Estimated by a model fitted to DFT

SnO in P4/nmm, As_i migration, tetragonal, q = +3; estimated DFT (r2SCAN); migration barrier 1.11 eV